Estimates, from a fitted model

# ML-estimated highest phonon frequency [meV]; ML-estimated Debye characteristic temperature [kelvins]; ML-estimated thermal conductivity [W/(cm K)]; ML-estimated volume per atom [Å^3]
Sb₀.₅₄N₀.₄₆ (Cmce, no. 64) | 77 260 0.101 17.89
Ba3ScBi3O9 | 80 270 0.0105 17.15
Cs₃NaCr₂O₈ (cesium sodium chromium oxide) | 120 230 0.0128 19.13
RbTaMn₃O₉ | 100 370 0.0260 13.70
Rb₂Y₂Ti₃O₁₀ (rubidium yttrium titanium oxide) | 100 480 0.0186 13.25
Rb2Ti3C8 | 170 400 0.217 15.31